{"formula": "scandium", "sg": "Im3̄m", "case": "dilute solid solution of palladium", "xc": "ML-r2SCAN meta-GGA", "solution energy relative to the elemental solute [eV]": -1.41}
{"formula": "Y2Hf9Sc4", "sg": "Cmcm", "xc": "ML-r2SCAN meta-GGA", "electrical resistivity at 300 K [μΩ·cm]": 129}
{"formula": "Sc6SeO12", "sg": "R-3", "case": "Sc vacancy", "xc": "ML-r²SCAN with HSE06 band edges", "remark": "further charges may be stable", "(0/1−) CTL above the VBM [eV]": 1.78}
{"formula": "Ca6MnInGe3", "sg": "Cc", "case": "Mn migration by the vacancy mechanism, path: the easiest", "xc": "ML-r²SCAN on a learned potential's paths", "E_mig [eV]": 1.13}
{"formula": "Mg₄₇.₅Al₂O₅₀.₅ glass", "xc": "ML-r²SCAN with HSE06's shift", "remark": "a learned potential made the glass; this method failed a lab check", "predicted Tauc band gap [eV]": 4.14}
{"formula": "ZnTeO₄", "sg": "C2/c", "xc": "ML-r2SCAN meta-GGA", "electron band mass [m0]": 0.39}
{"formula": "Al₂₃.₄Si₁₁Sc₃.₄O₆₂.₂ glass", "xc": "ML-r2SCAN meta-GGA", "remark": "a learned potential made the glass", "predicted bandgap with tail states [eV]": 4.34}
{"formula": "amorphous ZrO₂–ScPd interface", "xc": "ML-r2SCAN meta-GGA", "remark": "a learned potential made the glass", "unrelaxed interfacial separation energy per unit area [J m-2]": 3.47}
{"formula": "Ti₁₉.₈Si₁₁.₆Ta₁.₇O₆₆.₉ glass", "xc": "ML-r²SCAN with HSE06's shift", "remark": "a learned potential made the glass; this method failed a lab check", "predicted Tauc band gap [eV]": 4.33}
{"formula": "Mg₃Ta₄ZnO₁₆", "sg": "P6̄m2", "xc": "ML-r2SCAN meta-GGA", "B0 [GPa]": 164}
{"formula": "Mn₃Ga", "sg": "P6₃/mmc", "case": "neutral vacant Mn site (VMn), Mn-rich", "xc": "ML-r2SCAN meta-GGA", "ΔEf [eV]": 1.08}
{"formula": "gallium nitride", "sg": "P6₃mc", "case": "Si substituting for Ga (SiGa)", "xc": "ML-r²SCAN with HSE06 band edges", "remark": "further charges may be stable", "(1+/0) CTL above the VBM [eV]": 3.18}